Within ML-r²SCAN, Cu₂Ca₂SbAs (P6̄m2, no. 187) is found to have an elastic constant (C12) of 54 GPa.

Within ML-r²SCAN, Y10Hf2Al3GaIr2 (P6/mmm) is found to have an elastic constant (C12) of 48 GPa.

Within ML-r²SCAN, Zn₄YCa (P6/mmm, no. 191) is found to have an elastic constant (C12) of 40 GPa.

CaAl2SiS6 (Cmce) was studied in ML-r2SCAN and HSE06, where its elastic constant (C12) equals 20 GPa.

Within ML-r²SCAN, Ru₆ZrSb (P4/mmm, no. 123) is found to have an elastic constant (C12) of 166 GPa.

Ga₂Al₂C₅ (F4̄3m, no. 216) was studied in ML-r²SCAN, where its elastic constant (C12) equals 104 GPa.

Ag₄ScCa₅ (P4/mmm, no. 123) was studied in ML-r²SCAN, where its elastic constant (C12) equals 28 GPa.

Within ML-r²SCAN, Au₆V₅ (Immm, no. 71) is found to have an elastic constant (C12) of 110 GPa.

Cr₉Ti₄Sb₇C₅ (P4/mmm, no. 123) was studied in ML-r²SCAN, where its elastic constant (C12) equals 50 GPa.

Ga₆TiZr₂O₁₅ (Pmma, no. 51) was studied in ML-r²SCAN, where its elastic constant (C12) equals 130 GPa.

Sc₈CP₃S₄ (R3̄m, no. 166) was studied in ML-r²SCAN, where its elastic constant (C12) equals 53 GPa.

Ni₂ZnV₁₂Be₃O₃₆ (P6̄2m, no. 189) was studied in ML-r2SCAN+U, where its elastic constant (C12) equals 52 GPa.

Bi₂CrZr₆ (P6̄2m, no. 189) was studied in ML-r²SCAN, where its elastic constant (C12) equals 75 GPa.

Within ML-r²SCAN, Ta3Cr2Co4Hg2Rh4 (Cm) is found to have an elastic constant (C12) of 116 GPa.

Within ML-r²SCAN, ScZr2 (Cmcm) is found to have an elastic constant (C12) of 50 GPa.

Within ML-r²SCAN, AlGaBa₂Se₅ (Cmc2₁, no. 36) is found to have an elastic constant (C12) of 28 GPa.